compound & functional & remark & electron barrier [eV] \\
\hline
P6222 NbSi2(10-10) on Fm-3m Na2S(110), fit 2 & ML-r2SCAN+rVV10 with HSE06 band edges & this method failed a lab check & 0.7 \\